Approximate values from a learned model for known or invented materials (not first-principles results).

Q: What does ML-r²SCAN give for Ga3Ni2SbPd8 (P63mc)?
A: The CIELAB lightness L* is 80.4.